# Neural-network predictions for possibly hypothetical materials

* TaTl on amorphous SiO2: ML-r2SCAN meta-GGA (remark: a learned potential made the glass) unrelaxed work of separation 0.17 J m-2
* crystalline Mo3TaC4 on amorphous ZrO2: ML-r2SCAN meta-GGA (remark: a learned potential made the glass) unrelaxed work of separation 1.62 J m-2
* Co$_{3}$Nb/amorphous HfO$_{2}$ stack: ML-r2SCAN meta-GGA (remark: a learned potential made the glass) unrelaxed work of separation 2.64 J m-2
* crystalline ScZrN$_{2}$/amorphous ZrO$_{2}$ stack, with 4.5 O/nm² at the interface: ML-r2SCAN meta-GGA (remark: a learned potential made the glass) unrelaxed work of separation 5.39 J m-2
* Mg$_{3}$Ti/amorphous HfO$_{2}$ stack: ML-r2SCAN meta-GGA (remark: a learned potential made the glass) unrelaxed work of separation 2.04 J m-2
* Mg$_{3}$Ir/amorphous SiO$_{2}$ stack: ML-r2SCAN meta-GGA (remark: a learned potential made the glass) unrelaxed work of separation 1.27 J m-2
* crystalline MoNb on amorphous HfO2 with 4.5 O/nm² between them: ML-r2SCAN meta-GGA (remark: a learned potential made the glass) unrelaxed work of separation 2.86 J m-2
* crystalline Nb$_{3}$HfC$_{4}$/amorphous HfSiO$_{4}$ stack: ML-r2SCAN meta-GGA (remark: a learned potential made the glass) unrelaxed work of separation 1.14 J m-2
* crystalline Ta/amorphous HfSiO$_{4}$ stack, with 7 O/nm² at the interface: ML-r2SCAN meta-GGA (remark: a learned potential made the glass) unrelaxed work of separation 1.22 J m-2
* PbGa/amorphous ZrO$_{2}$ stack: ML-r2SCAN meta-GGA (remark: a learned potential made the glass) unrelaxed work of separation 0.40 J m-2
* Tc$_{3}$Ba/amorphous ZrO$_{2}$ stack: ML-r2SCAN meta-GGA (remark: a learned potential made the glass) unrelaxed work of separation 2.30 J m-2
* Pt$_{3}$Zr/amorphous ZrO$_{2}$ stack, with 2 O/nm² at the interface: ML-r2SCAN meta-GGA (remark: a learned potential made the glass) unrelaxed work of separation 3.50 J m-2
* Au$_{3}$Nb/amorphous Al$_{2}$O$_{3}$ stack: ML-r2SCAN meta-GGA (remark: a learned potential made the glass) unrelaxed work of separation 0.67 J m-2
* SbTa/amorphous HfSiO$_{4}$ stack: ML-r2SCAN meta-GGA (remark: a learned potential made the glass) unrelaxed work of separation 0.15 J m-2
* crystalline Zr$_{3}$Pb/amorphous ZrO$_{2}$ stack, with 4.5 O/nm² at the interface: ML-r2SCAN meta-GGA (remark: a learned potential made the glass) unrelaxed work of separation 3.76 J m-2
* LuIn/amorphous Al$_{2}$O$_{3}$ stack: ML-r2SCAN meta-GGA (remark: a learned potential made the glass) unrelaxed work of separation 2.55 J m-2
* crystalline Ni$_{3}$ScN$_{4}$/amorphous Al$_{2}$O$_{3}$ stack: ML-r2SCAN meta-GGA (remark: a learned potential made the glass) unrelaxed work of separation 1.56 J m-2
* BeNb/amorphous HfO$_{2}$ stack, with 7 O/nm² at the interface: ML-r2SCAN meta-GGA (remark: a learned potential made the glass) unrelaxed work of separation 3.13 J m-2
* Ni$_{3}$La/amorphous HfO$_{2}$ stack: ML-r2SCAN meta-GGA (remark: a learned potential made the glass) unrelaxed work of separation 2.49 J m-2
* crystalline Mo$_{3}$HfN$_{4}$/amorphous HfSiO$_{4}$ stack: ML-r2SCAN meta-GGA (remark: a learned potential made the glass) unrelaxed work of separation 1.41 J m-2
* BaSb on amorphous Al2O3: ML-r2SCAN meta-GGA (remark: a learned potential made the glass) unrelaxed work of separation 1.37 J m-2
* crystalline TiZrC$_{2}$/amorphous HfSiO$_{4}$ stack, with 2 O/nm² at the interface: ML-r2SCAN meta-GGA (remark: a learned potential made the glass) unrelaxed work of separation 2.62 J m-2
* crystalline V$_{3}$Zr/amorphous Al$_{2}$O$_{3}$ stack, with 7 O/nm² at the interface: ML-r2SCAN meta-GGA (remark: a learned potential made the glass) unrelaxed work of separation 2.12 J m-2
* GaTl on amorphous Al2O3 with 2 O/nm² between them: ML-r2SCAN meta-GGA (remark: a learned potential made the glass) unrelaxed work of separation 1.32 J m-2
* crystalline AuMo/amorphous Al$_{2}$O$_{3}$ stack, with 4.5 O/nm² at the interface: ML-r2SCAN meta-GGA (remark: a learned potential made the glass) unrelaxed work of separation 1.94 J m-2
* crystalline NbPt/amorphous Al$_{2}$O$_{3}$ stack: ML-r2SCAN meta-GGA (remark: a learned potential made the glass) unrelaxed work of separation 2.91 J m-2
* crystalline W$_{3}$Cr/amorphous HfSiO$_{4}$ stack: ML-r2SCAN meta-GGA (remark: a learned potential made the glass) unrelaxed work of separation 1.87 J m-2
* crystalline W$_{3}$Ta/amorphous SiO$_{2}$ stack: ML-r2SCAN meta-GGA (remark: a learned potential made the glass) unrelaxed work of separation 2.12 J m-2
* largely disordered Cr$_{3}$Rh/amorphous Al$_{2}$O$_{3}$ stack, with 4.5 O/nm² at the interface: ML-r2SCAN meta-GGA (remark: a learned potential made the glass) unrelaxed work of separation 2.02 J m-2
* crystalline Ni$_{3}$Ir/amorphous Al$_{2}$O$_{3}$ stack: ML-r2SCAN meta-GGA (remark: a learned potential made the glass) unrelaxed work of separation 1.37 J m-2
* Zn/amorphous HfSiO$_{4}$ stack: ML-r2SCAN meta-GGA (remark: a learned potential made the glass) unrelaxed work of separation 0.46 J m-2
* Pd$_{3}$Sr/amorphous HfO$_{2}$ stack: ML-r2SCAN meta-GGA (remark: a learned potential made the glass) unrelaxed work of separation 2.11 J m-2